Machine-learning estimates, not calculations

compound & space group & case & method & result \\
\hline
Al1 N1 & - & Y_Al–Be_i complex & estimated HSE06 & complex binding energy (positive means attraction) for Fermi energy at mid-gap 0.5 eV \\
Ga1 In1 O4 Zn1 & P2/m & Al_Zn–Hf_In complex, ordered alloy & estimated HSE06 & complex binding energy (positive means attraction) for neutral pair from neutral constituents -0.19 eV \\
beta-Si3N4 & - & Na_Si–P_Si complex & ML-HSE06 & complex binding energy (positive means attraction) for Na_Si³⁻ + P_Si¹⁻ → (Na_Si-P_Si)⁴⁻ -0.45 eV \\
zincblende Si0.5Ge0.5 & F-43m & Ba_Ge–Se_Si complex, ordered alloy & ML-estimated HSE06 & complex binding energy (positive means attraction) for Ba_Ge¹⁻ + Se_Si¹⁺ → (Ba_Ge-Se_Si)⁰ 1.88 eV \\
monoclinic ZrO2 & - & In_Zr–Si_Zr complex & surrogate HSE06 & complex binding energy (positive means attraction) for In_Zr¹⁻ + Si_Zr²⁻ → (In_Zr-Si_Zr)³⁻ -0.1 eV \\
In1 P1 & - & Ag_In–Se_P complex & ML-predicted HSE06 & complex binding energy (positive means attraction) for neutral pair from neutral constituents 1.72 eV \\
alpha-Al2O3 & R-3c & Li on Al's site next to interstitial H & ML-predicted HSE06 & complex binding energy (positive means attraction) for Li_Al²⁻ + H_i¹⁻ → (Li_Al-H_i)³⁻ -0.65 eV \\
baddeleyite-type HfO2 & - & P_Hf–Y_Hf complex & ML-estimated HSE06 & complex binding energy (positive means attraction) for Fermi energy at the conduction band edge -0.35 eV \\
wurtzite BeO & - & H_i–Na_i complex & estimated HSE06 & complex binding energy (positive means attraction) for H_i¹⁻ + Na_i¹⁻ → (H_i-Na_i)²⁻ -0.04 eV \\
hexagonal La2O3 & P-3m1 & interstitial Fe next to interstitial Ni & ML-HSE06 & complex binding energy (positive means attraction) for Fe_i¹⁺ + Ni_i⁰ → (Fe_i-Ni_i)¹⁺ 0.33 eV \\
Si & - & Pd_Si–Pd_Si complex & ML-HSE06 & complex binding energy (positive means attraction) for Pd_Si¹⁺ + Pd_Si¹⁺ → (Pd_Si-Pd_Si)²⁺ 0.89 eV \\
Mg1 O1 & - & Sr_Mg–V_O complex & ML-HSE06 & complex binding energy (positive means attraction) for Sr_Mg⁰ + V_O²⁺ → (Sr_Mg-V_O)²⁺ 0.64 eV \\
β-Ga2O3 & C2/m & Sc_Ga–Ti_Ga complex & ML-HSE06 & complex binding energy (positive means attraction) for Fermi energy at mid-gap 0.11 eV \\
wurtzite GaN & P63mc & Mn on Ga's site next to interstitial Cu & ML-HSE06 & complex binding energy (positive means attraction) for Mn_Ga⁰ + Cu_i¹⁺ → (Mn_Ga-Cu_i)¹⁺ 0.84 eV \\
low quartz (SiO2) & - & Nb_Si–H_i complex & ML-estimated HSE06 & complex binding energy (positive means attraction) for Nb_Si⁰ + H_i⁰ → (Nb_Si-H_i)⁰ 2.48 eV \\
CuAu-I ordered In0.5Ga0.5As & - & Ca_Ga–Mg_In complex, ordered alloy & surrogate HSE06 & complex binding energy (positive means attraction) for neutral pair from neutral constituents 0.01 eV \\
ordered Hf0.5Zr0.5O2 & Pc & C_Zr–Sr_Hf complex, ordered alloy & estimated HSE06 & complex binding energy (positive means attraction) for neutral pair from neutral constituents 2.01 eV \\
As1 Ga1 & - & Ag_Ga–In_Ga complex & surrogate HSE06 & complex binding energy (positive means attraction) for Fermi energy at mid-gap -0.03 eV \\
h-BN & - & Cd_B–Sn_B complex & surrogate HSE06 & complex binding energy (positive means attraction) for Cd_B¹⁺ + Sn_B¹⁺ → (Cd_B-Sn_B)²⁺ -0.13 eV \\
diamond-cubic Ge & Fd-3m & interstitial C next to interstitial C & estimated HSE06 & complex binding energy (positive means attraction) for Fermi energy at the valence band edge 2.24 eV \\
N2 O1 Si2 & Cmc2_1 & Mg_Si–Zn_Si complex & estimated HSE06 & complex binding energy (positive means attraction) for Mg_Si²⁻ + Zn_Si¹⁻ → (Mg_Si-Zn_Si)³⁻ -0.84 eV \\
Hf1 O4 Si1 & I4_1/amd & Fe_Hf–Sc_Hf complex & estimated HSE06 & complex binding energy (positive means attraction) for Fermi energy at the conduction band edge -0.59 eV \\
O1 Zn1 & - & Ti_Zn–H_i complex & surrogate HSE06 & complex binding energy (positive means attraction) for Ti_Zn¹⁺ + H_i¹⁺ + e⁻ → (Ti_Zn-H_i)¹⁺ -0.34 eV \\
C & Fd-3m & Ni_i–O_i complex & estimated HSE06 & complex binding energy (positive means attraction) for Ni_i¹⁺ + O_i⁰ → (Ni_i-O_i)¹⁺ 1.35 eV \\
bixbyite In2O3 & Ia-3 & Cu on In's site next to F on O's site & surrogate HSE06 & complex binding energy (positive means attraction) for Cu_In¹⁻ + F_O¹⁺ → (Cu_In-F_O)⁰ 0.88 eV \\
rutile (TiO2) & - & C_Ti–Mg_Ti complex & ML-HSE06 & complex binding energy (positive means attraction) for C_Ti²⁺ + Mg_Ti⁰ → (C_Ti-Mg_Ti)²⁺ 1 eV \\
rutile GeO2 & - & Be_Ge–Zn_Ge complex & ML-HSE06 & complex binding energy (positive means attraction) for Be_Ge¹⁻ + Zn_Ge²⁻ → (Be_Ge-Zn_Ge)³⁻ -0.17 eV \\
cubic CeO2 & - & Y_Ce–Zn_Ce complex & ML-estimated HSE06 & complex binding energy (positive means attraction) for Y_Ce¹⁻ + Zn_Ce²⁻ → (Y_Ce-Zn_Ce)³⁻ 0.05 eV \\
cubic Sc2O3 & Ia-3 & C_Sc–V_O complex & ML-estimated HSE06 & complex binding energy (positive means attraction) for Fermi energy at mid-gap 0.97 eV \\
Cd1 Te1 & - & Al_Cd–P_Te complex & surrogate HSE06 & complex binding energy (positive means attraction) for neutral pair from neutral constituents 2.07 eV \\
2H-MoS2 & - & Ge_Mo–Nb_Mo complex & ML-estimated HSE06 & complex binding energy (positive means attraction) for Ge_Mo⁰ + Nb_Mo¹⁻ → (Ge_Mo-Nb_Mo)¹⁻ -0.07 eV \\
Se1 Zn1 & - & Be_Zn–Zn_i complex & surrogate HSE06 & complex binding energy (positive means attraction) for neutral pair from neutral constituents 0.5 eV \\